Estimates, from a fitted model

For each compound: ML-estimated static dielectric constant; ML-estimated bulk modulus [gigapascals]; ML-estimated formation enthalpy [eV/atom]
Ba2HoNb0.96Ta0.04Ce0.018O6.036 [Fm-3m] is 40.3, 150, -3.44
LiRh(SiO3)2 is 7.2, 120, -2.49
CdB4Cl2O6 [Pnma, orthorhombic] is 5.8, 46, -2.27
Ba2Cu(BrO)2 is 8.9, 45, -2.28
Al8ZnGa2SiSb12 is 13.4, 58, -0.22
TmScO3 is 23.3, 180, -3.94
ScFe2Cl7 is 5.9, 19, -1.62
CaV2F12 is 5.2, 19, -3.01
TbZn2PO6 is 12.1, 120, -2.72
H3VO4 is 10.1, 31, -1.56
CuF [F-43m] is 7.9, 63, -1.19
Mn2Mo3S8 is 13.7, 74, -0.93
Yb6Mn3Ni4PbO21 is 20.1, 180, -2.47
Na2Mg2As3NO9 is 7.5, 58, -1.90
CdI is 14.7, 20, -0.51
Ca2NaClO6 is 9.4, 63, -1.81
Na0.3Li1.7MgTiO4 is 18.4, 120, -2.90
Yb0.1Ho0.9MnO3 is 17.6, 170, -3.04
K3Sc2IO4 is 10.5, 52, -2.73
Ho4Si3Te12 is 13.8, 32, -0.88
TlCoF3 is 11.1, 77, -2.13
K4Re2SBr10 is 8.0, 15, -1.20
KSnBr5 is 7.7, 10, -1.17
ErMgS3 is 13.8, 69, -1.92
Ca5NbP3O15 is 10.8, 90, -3.17
NiWS4 [P2/c] is 15.2, 58, -0.55
YAlS3 is 13.1, 59, -1.87
K4Nd4V8H6O25 is 15.6, 78, -2.54
Rb3SnBrCl6 is 6.8, 12, -1.77
Ge0.95Si0.05P is 13.2, 38, -0.12
Sr3CoGaO6 is 11.8, 130, -2.57
CsScP2O7 [C2, monoclinic] is 7.8, 56, -2.95